Surrogate-model predictions

{"compound": "R-3m PdCoO2(01-15) on Pm-3m HfRu(110)", "method": "surrogate r²SCAN+rVV10", "work per unit area to separate the interface into two free surfaces [J/m2]": 3.78}
{"compound": "Ir2Si (010) on top of LuNiSb (110)", "method": "surrogate r²SCAN+rVV10", "remark": "this method failed a lab check: work of separation", "work per unit area to separate the interface into two free surfaces [J/m2]": 3.42}